# Surrogate-model predictions for possibly hypothetical materials (not first-principles results)

[ML-r2SCAN+rVV10] SrHfO3 (001) grown on CaI2 (0001) (remark: this method failed a lab check): work of separation = 0.29 J/m²
[ML-r2SCAN+rVV10] Ba (110)/BeAl2O4 (100) (olivine type) interface (remark: this method failed a lab check): work of separation = 1.69 J/m²
[ML-r²SCAN] tetragonal TlAuS2 (space group P4/mbm), (111) slab: work function = 5.01 eV
[ML-r²SCAN] amorphous SiO2/HfO2 with an oxide layer of 50% P and 50% Rb (remark: a learned potential made the glass; this method failed a lab check; the HfO2 is largely crystalline): threshold shift = -1.192 V
[an ML model of the study of adsorption in HSE06+D4 (starting from r2SCAN's structures)] Sc3Fe3AlGe2 (space group P-62m), (10-10) surface: adsorption energy of Cl by HSE06+D4 = -2.92 eV
[ML-r²SCAN] a-Al2O3 with an Al3Ir overlayer (remark: a learned potential made the glass; this method failed a lab check): effective work function = 3.65 eV
[ML-r2SCAN+rVV10] rhombohedral Ge15Te3S2O10 (space group R3): mean lattice thermal conductivity with one isotope of each element at 300 K by the Boltzmann equation in r2SCAN = 2.24 W/(m K)
[ML-r2SCAN+rVV10] monoclinic KNa2GdI6 (space group C2), (110) slab: surface energy = 0.20 J/m2